Output of a DFT surrogate for known or invented materials (not calculations)

## AgPaS$_4$Tl$_2$ (P2/m)
ML-r2SCAN+rVV10 results
average electron effective mass: 3.2 m_0

## FeGaInTe$_4$ (I-4)
ML-r2SCAN+rVV10 results
average electron effective mass: 1.59 m_0

## Fe$_3$GaO$_6$ (Cmc2$_1$)
ML-r²SCAN results
average electron effective mass: 10.5 m_0

## Br$_6$CuPbY (P312)
ML-r2SCAN+rVV10 results
average electron effective mass: 0.96 m_0